Machine-learning estimates, not calculations

[ML-estimated r2SCAN+rVV10] cubic dirhodium phosphide (100) deposited on cubic copper vanadium selenide (110) (remark: this method failed a lab check: work of separation): interfacial work of separation = 1.72 J/m^2
[ML-estimated r2SCAN+rVV10] cubic germanium(110) deposited on cubic praseodymium(III) oxide (110): interfacial work of separation = 1.53 J/m^2
[ML-estimated r2SCAN+rVV10] tungsten(110) (Im3̄m) deposited on orthorhombic thallium iodide (111) (remark: this method failed a lab check: work of separation): interfacial work of separation = 1.04 J/m^2
[ML-estimated r2SCAN+rVV10] Pm-3m HfRu(110) on I4/mmm NbGa3(101): interfacial work of separation = 3.78 J/m^2
[ML-estimated r2SCAN+rVV10] tetragonal protactinium(101) deposited on rhombohedral LaCuO₂(011̄2) (remark: this method failed a lab check: work of separation): interfacial work of separation = 3.12 J/m^2
[ML-estimated r2SCAN+rVV10] hexagonal strontium(0001) deposited on tetragonal pentaniobium trisilicide (100): interfacial work of separation = 1.88 J/m^2
[ML-estimated r2SCAN+rVV10] hexagonal NbAu₂(112̄0) deposited on tetragonal Ba₂ZnN₂(001) (remark: this method failed a lab check: work of separation): interfacial work of separation = 1.33 J/m^2
[ML-estimated r2SCAN+rVV10] P4/nmm BaHCl(001) on Pa-3 MgSe2(110): interfacial work of separation = 0.36 J/m^2
[ML-estimated r2SCAN+rVV10] tetragonal titanium trialuminide (112) deposited on cubic yttrium dodecaboride (110): interfacial work of separation = 3.7 J/m^2
[ML-estimated r2SCAN+rVV10] hexagonal pentatitanium trisilicide (0001) deposited on orthorhombic scandium monosilicide (010): interfacial work of separation = 2.51 J/m^2
[ML-estimated r2SCAN+rVV10] iridium(001)/zinc aluminate (001) (spinel type) stack (remark: this method failed a lab check: a work of adhesion's change between two substrates): interfacial work of separation = 1.24 J/m^2
[ML-estimated r2SCAN+rVV10] orthorhombic nickel ferrite (100) [spinel (110)] deposited on tetragonal lead titanate (100): interfacial work of separation = 1.53 J/m^2
[ML-estimated r2SCAN+rVV10] Fm-3m Au(100) on I4/mmm BaO2(110) (remark: this method failed a lab check: work of separation): interfacial work of separation = 0.76 J/m^2
[ML-estimated r2SCAN+rVV10] cubic rhodium(100) deposited on cubic gallium nitride (110) (remark: this method failed a lab check: work of separation): interfacial work of separation = 2.9 J/m^2
[ML-estimated r2SCAN+rVV10] Cmcm HfGe2(010) on I41/amd CaCrO4(101) (remark: this method failed a lab check: work of separation): interfacial work of separation = 2.05 J/m^2
[ML-estimated r2SCAN+rVV10] cubic LuIr₂(100) deposited on tetragonal iron platinum (100): interfacial work of separation = 4.15 J/m^2
[ML-estimated r2SCAN+rVV10] tetragonal rubidium azide (100) deposited on trigonal platinum disulfide (0001): interfacial work of separation = 0.27 J/m^2
[ML-estimated r2SCAN+rVV10] hexagonal magnesium diboride (101̄0) deposited on cubic HoTl(111): interfacial work of separation = 2.98 J/m^2
[ML-estimated r2SCAN+rVV10] Fd-3m YIr2(111) on Pm-3m CoGa(111): interfacial work of separation = 3.58 J/m^2
[ML-estimated r2SCAN+rVV10] Pm-3n Mo3Ga(110) on P63/mmc RhTe(10-10): interfacial work of separation = 3.08 J/m^2
[ML-estimated r2SCAN+rVV10] cubic thorium mononitride (100) deposited on monoclinic tantalum diarsenide (201̄): interfacial work of separation = 2.37 J/m^2
[ML-estimated r2SCAN+rVV10] cubic niobium(110) deposited on cubic potassium bromide (100) (remark: this method failed a lab check: work of separation): interfacial work of separation = 0.4 J/m^2
[ML-estimated r2SCAN+rVV10] hexagonal vanadium diboride (101̄2) deposited on cubic barium stannate (110) (remark: this method failed a lab check: work of separation): interfacial work of separation = 3.02 J/m^2
[ML-estimated r2SCAN+rVV10] orthorhombic cobalt monoboride (110) deposited on monoclinic scandium niobate (111̄) (remark: this method failed a lab check: work of separation): interfacial work of separation = 1.8 J/m^2
[ML-estimated r2SCAN+rVV10] cubic trichromium silicide (111) deposited on cubic lead fluoride (111) (remark: this method failed a lab check: work of separation): interfacial work of separation = 1.65 J/m^2
[ML-estimated r2SCAN+rVV10] cubic LaMg(110) deposited on cubic trinickel silicide (110): interfacial work of separation = 3.67 J/m^2
[ML-estimated r2SCAN+rVV10] Pm-3m HoMg(100) on Pm-3m VIr3(110): interfacial work of separation = 4.76 J/m^2
[ML-estimated r2SCAN+rVV10] P4/mmm FePd(101) on P-3m1 Ti2O(0001): interfacial work of separation = 4.52 J/m^2
[ML-estimated r2SCAN+rVV10] hexagonal niobium digermanide (101̄0) deposited on trigonal platinum diselenide (0001): interfacial work of separation = 1.16 J/m^2
[ML-estimated r2SCAN+rVV10] cubic LiGa(100) deposited on cubic germanium(100) (remark: this method failed a lab check: work of separation): interfacial work of separation = 1.67 J/m^2
[ML-estimated r2SCAN+rVV10] cubic lithium(110) deposited on cubic carbon(100) (remark: this method failed a lab check: work of separation): interfacial work of separation = 2.79 J/m^2
[ML-estimated r2SCAN+rVV10] orthorhombic Pd₃B(010) deposited on tetragonal Hf₃Ge₂(110): interfacial work of separation = 4.13 J/m^2